Machine-learning estimates for known or invented materials:

ML-r²SCAN predicts that Sc$_{7}$Pd$_{2}$Se$_{2}$ [Imm2] has a formation energy of -1.01 eV/atom.

ML-HSE06 predicts that N substituting for Te in barium tritelluride [P$\bar{4}$2$_{1}$m] (remark: further charges may be stable) has a transition level above valence band (0/-1) of 0.63 eV.

ML-r²SCAN predicts that Ge2SnO6 [P-31c] has a formation energy of -1.79 eV/atom.

ML-r²SCAN gives Si in Ni at 850 K a free energy of segregation to grain boundaries of -0.39 eV.